Surrogate-model predictions

α-Al2O3, Ba_Al substitutional defect immediately neighbouring a vacancy left by a missing Al atom by ML-HSE06 => binding energy evaluated at the valence band's top 1.7 eV
2H-WSe2, Zn_W substitutional defect immediately neighbouring the Se vacancy by ML-estimated HSE06 (remark: shallow levels aren't counted) => -1/-2 thermodynamic level below the CBM 0.41 eV
alpha-quartz SiO2 in P3221, Be at a site normally held by Si adjacent to C occupying one Si site by surrogate HSE06 (remark: shallow levels aren't counted) => thermodynamic +1/0 level above the valence band 0.98 eV
SiC in P63mc, calcium hopping via vacancies, 4H, on Si's site, paired with a vacancy of Si, charge -2 by ML-estimated r2SCAN => migration barrier 3.83 eV
TiO2, Mo on interstitial sites in charge state +6, anatase by ML-HSE06 => activation energy for migration 2.36 eV
Sc2O3, +2 state of Pd_int, bixbyite by ML-estimated HSE06 => migration barrier 1.9 eV
bixbyite In2O3 in Ia-3, N-on-O substitution in the first coordination shell of a single Ca atom replacing In by ML-predicted HSE06 => energy released by the reaction Ca_In(-1) + N_O(+3) → Ca_In–N_O(+2) 1.87 eV
InGaZnO4 in P2/m, Al_In-V_Zn complex, an ordered alloy by surrogate HSE06 (remark: shallow levels aren't counted) => ε(+1/-2) above the valence band maximum 1.23 eV
A-La2O3, Ge replacing a La atom beside Ga replacing an O atom by surrogate HSE06 (remark: shallow levels aren't counted) => -4/-5 thermodynamic level (from VBM) 4.88 eV
alpha-SnO in P4/nmm, Te on O's site next to a vacancy of Sn by estimated HSE06 (remark: shallow levels aren't counted) => transition level for -1/-2 relative to the VBM 0.53 eV
Ge-I, Au on Ge's site next to Ga on Ge's site by ML-predicted HSE06 => neutral-state association energy 0.51 eV
β-Ga2O3, Mo-on-Ga substitution paired with Ti at a site normally held by Ga at nearest-neighbour distance by ML-estimated HSE06 => binding energy of the +1 complex 0.06 eV